amorphous SiO2/HfO2 with a mixed-oxide dipole layer (75% Li, 25% Ge) | ML-DFT-r2SCAN (remark: a learned potential made the glass; this method failed a lab check; the HfO2 is largely crystalline) | change in threshold voltage -0.713 V
amorphous SiO2/HfO2 with a mixed-oxide dipole layer (50% Gd, 50% Ca) | ML-DFT-r2SCAN (remark: a learned potential made the glass; this method failed a lab check; the HfO2 is largely crystalline) | change in threshold voltage -0.698 V
amorphous SiO2/HfO2 with a mixed-oxide dipole layer (50% Tc, 50% Zr) | ML-DFT-r2SCAN (remark: a learned potential made the glass; this method failed a lab check; the HfO2 is largely crystalline) | change in threshold voltage -0.204 V
amorphous SiO2/HfO2 with a mixed-oxide dipole layer (50% Ce, 50% P) | ML-DFT-r2SCAN (remark: a learned potential made the glass; this method failed a lab check; the HfO2 is largely crystalline) | change in threshold voltage -0.584 V